Properties predicted by machine learning (not calculations):

formula & space group & system & functional & remark & ε(0/-1) − Ev [eV] \\
\hline
Al3 Ca3 P9 Zn2 & P422, #89 & Al-on-Ca antisite defect & ML-DD-RSH-CAM & further charges may be stable & 1.29 \\
La2 O1 S2 & P4/nmm, #129 & S-on-La antisite defect & ML-HSE06 hybrid DFT & further charges may be stable & 1.06 \\
Cu2HgSiTe3Se & Cm & Al on Si's site & ML-HSE06 hybrid DFT & further charges may be stable & 0.02 \\
magnesium selenate & Cmcm, #63 & Mg-site Fe & ML-r2SCAN with HSE06 band edges & further charges may be stable & 5.11 \\
indium(III) phosphide & P63mc, #186 & vacant In site & ML-HSE06 hybrid DFT & further charges may be stable & 0.98 \\
K1 Sb1 & P21/c, #14 & Sb-site Sn & ML-HSE06 hybrid DFT & further charges may be stable & 0.82 \\
molybdenum ditelluride & P-6m2, #187 & Te-site Ta & ML-r2SCAN+rVV10 with HSE06 band edges & further charges may be stable & 0.74 \\
SrSiSb2 & Pbca & Li on Sr's site & ML-r2SCAN with HSE06 band edges & further charges may be stable & 0.03 \\
Cu2In2SeS3 & C2 & O on Se's site & ML-r2SCAN with HSE06 band edges & further charges may be stable & 1.42 \\
orthorhombic strontium hafnate & Pnma, #62 & Sr-site Nb & ML-DD-RSH-CAM & further charges may be stable & 6.18 \\
Au1 Bi1 S2 & P3121, #152 & Bi-on-Au antisite defect & ML-r2SCAN+rVV10 with HSE06 band edges & further charges may be stable & 1.39 \\
La1 P1 S4 & I41/acd, #142 & La-site Mg & ML-r2SCAN+rVV10 with HSE06 band edges & further charges may be stable & 1.00 \\